Formula, Symmetry, Case, Method, Isotopically pure lattice thermal conductivity [W/(m K)]
CaH₁₂IrReY₂, "R3m, #160", temp. 300 K, ML-DFT (r2SCAN), 4.8